Approximate values from a learned model

With ML-r2SCAN meta-GGA, we obtain for Sn15Os3O14 (3 1 0) (space group Cm) (from the bulk band edges) a CBM depth below vacuum of 3.45 eV.
Calculations on ZnSi2NiO6 (0 1 1) (space group Fmmm) (from the bulk band edges) with ML-HSE06 hybrid DFT yield a CBM depth below vacuum of 3.03 eV.
Calculations on Cd3ZnSe4 (2 1 1) (space group I-42m) (from the bulk band edges) with ML-HSE06 hybrid DFT yield a CBM depth below vacuum of 4.63 eV.
Calculations on Ca2Gd2Si2Ag4O11 (1 0 -1) (space group P2_1) (from the bulk band edges) with ML-HSE06 hybrid DFT yield a CBM depth below vacuum of 2.61 eV.
Calculations on the (010) surface of CsSbS2 (space group C2/c) (from the bulk band edges) with ML-HSE06 hybrid DFT yield a CBM depth below vacuum of 2.02 eV.
With ML-HSE06 hybrid DFT, we obtain for Cd4Te2SeS (1 0 0) (space group I-42m) (from the bulk band edges) a CBM depth below vacuum of 4.57 eV.
Calculations on InAlP2 (0 0 1) (space group I-42d) (from the bulk band edges) with ML-r2SCAN meta-GGA yield a CBM depth below vacuum of 3.41 eV.
Calculations on MgSnTeO6 (1 1 0) (space group P4_2nm) (from the bulk band edges) with ML-r2SCAN meta-GGA yield a CBM depth below vacuum of 6.42 eV.
Calculations on cubic gadolinium oxide (1 1 0) (from the bulk band edges) with ML-HSE06 hybrid DFT yield a CBM depth below vacuum of 0.41 eV.
With ML-HSE06 hybrid DFT, we obtain for the (010) surface of Sr3Sb2O (space group Pbam) (from the bulk band edges) a CBM depth below vacuum of 1.14 eV.
Calculations on MgH2P2O7 (0 0 1) (space group C2/c) (from the bulk band edges) with ML-r2SCAN meta-GGA yield a CBM depth below vacuum of 2.02 eV.
Calculations on the (1 1 1) facet of manganese pyrophosphate (Mn2P2O7) (space group C2/m) (from the bulk band edges) with ML-HSE06 hybrid DFT yield a CBM depth below vacuum of 1.91 eV.
With ML-HSE06 hybrid DFT, we obtain for the (112) surface of BiPaO4 (space group I41/a) (from the bulk band edges) a CBM depth below vacuum of 3.16 eV.
Calculations on CsAl3O5 (0 1 0) (space group P2_12_12_1) (from the bulk band edges) with ML-HSE06 hybrid DFT yield a CBM depth below vacuum of 0.88 eV.
Calculations on the (001) surface of Ba4BiNbO8 (space group P21/c) (from the bulk band edges) with ML-HSE06 hybrid DFT yield a CBM depth below vacuum of 0.34 eV.
With ML-r2SCAN meta-GGA, we obtain for CsLiBaP2O7 (0 1 0) (space group Cmc2_1) (from the bulk band edges) a CBM depth below vacuum of -0.53 eV.